Crystal  Space group  Method  Reflectivity for light of wavelength 650 nm [%]
CaLaMg4Pt2  Amm2  ML-r2SCAN  60
Sr2Zn3In2Si4Pt2Rh2  I-4m2  ML-r2SCAN  51
CaRh2Ga3  P6/mmm  ML-r2SCAN  58
PtCu5In6  P21/m  ML-r2SCAN  74